Predictions of a model fitted to DFT for possibly hypothetical materials (not simulated directly).

Compound; Symmetry; Method; Estimated bandgap energy [eV]
C₆H₅AgN₂S; R3m; ML-HSE; 3.79